Machine-learning estimates, not calculations

Cu(111) (Fm-3m) on MgAl2Se4(0001) (R-3m) by ML-predicted r2SCAN+rVV10 (remark: this method failed a lab check: work of separation) -> work of separation 0.5 J/m²
Ga(010) coating on NbO(110) (niobium monoxide structure) by ML-predicted r2SCAN+rVV10 (remark: this method has passed no lab check, and failed one on pairs that react) -> work of separation 2.54 J/m²
SrCaGe(001) (Pnma) on NiBr2(0001) (R-3m) by ML-predicted r2SCAN+rVV10 -> work of separation 0.53 J/m²
TbMg(100) (Pm-3m) on K2SO4(001) (Pnma) by ML-predicted r2SCAN+rVV10 (remark: this method failed a lab check: work of separation) -> work of separation 0.67 J/m²
Cr5B3(001) (I4/mcm) on Fe4N(100) (Pm-3m) by ML-predicted r2SCAN+rVV10 -> work of separation 6.76 J/m²
Pm-3m PdCu3(100) on P42/mmc PtS(110) by ML-predicted r2SCAN+rVV10 (remark: this method failed a lab check: work of separation) -> work of separation 2.22 J/m²
Tc(10-10) (P6_3/mmc) on NbP(001) (I4_1md) by ML-predicted r2SCAN+rVV10 -> work of separation 4.71 J/m²
I41/amd Sn(100) on I41/a BaAu2O4(110) by ML-predicted r2SCAN+rVV10 (remark: this method failed a lab check: work of separation) -> work of separation 2.07 J/m²
MoN(10-10) (P6_3mc) on SrS2(112) (I4/mcm) by ML-predicted r2SCAN+rVV10 (remark: this method failed a lab check: work of separation) -> work of separation 1.2 J/m²
P63/mmc Cd(0001) on Pm-3m CoGa(110) by ML-predicted r2SCAN+rVV10 -> work of separation 1.83 J/m²
Fe3Al2Si4(010) (Cmcm) on BeTe(110) (F-43m) by ML-predicted r2SCAN+rVV10 (remark: this method failed a lab check: work of separation) -> work of separation 1.17 J/m²
Pt2Si3(0001) (P6_3/mmc) on InS(010) (Pnnm) by ML-predicted r2SCAN+rVV10 (remark: this method failed a lab check: work of separation) -> work of separation 1.46 J/m²